* CaP$_2$Rh$_2$ (No. 139): ML-r²SCAN ω$_p$ 3.73 eV
* amorphous P71Sn17Ga12 oxide: ML-r²SCAN (remark: a learned potential made the glass) ε(0) 6.27
* CdGeLi$_2$Se$_4$ (No. 1): ML-r²SCAN clamped-ion permittivity ε$_∞$ computed with the r2SCAN functional 5.37
* Cu2ReCl6 (P-1): ML-r2SCAN+rVV10 m$_e$* 4.6 m0
* O$_3$STe$_2$ (No. 4), (100) surface, from the bulk band edges: ML-r²SCAN ionization energy 5.98 eV
* IrSiPo (P21/c), (010) surface, from the bulk band edges: ML-HSE06 ionization energy 5.21 eV
* a-Ga$_3$As$_{30}$Te$_{67}$ (at.%): ML-r2SCAN+D3 (remark: a learned potential made the glass) formation energy E$_f$ 0.10 eV/atom
* In8Ge3As16PPdSe3 (P-43m): ML-r²SCAN predicted bandgap 0.00 eV
* Al$_2$O$_3$ with an Y$_3$Ni overlayer: ML-r²SCAN (remark: a learned potential made the glass) unrelaxed work of separation 3.77 J m-2
* a-Zr$_{0.74}$Al$_{0.19}$Sc$_{0.07}$O$_{1.36}$N$_{0.34}$: ML-r²SCAN (remark: a learned potential made the glass) ε(0) 23.1
* chalcopyrite BeGeP$_2$, Ge$_{P}$: ML-DD-RSH-CAM (remark: further charges may be stable) transition level ε(+/0) measured from the VBM 0.08 eV
* iron (No. 194), dilute Ge dopant: ML-r²SCAN dissolution energy from the elemental solute -0.34 eV